Estimates for ideal, clean interfaces

According to surrogate r²SCAN+rVV10, hexagonal ZnS (101̄0) on a cubic Cs₂SnCl₆ (111) substrate has a work of separation of 0.3 J/m2.
According to surrogate r²SCAN+rVV10, the PbO (001)–Co (0001) interface (remark: this method failed a lab check: a work of adhesion's change between two substrates) has a work of separation of 1 J/m2.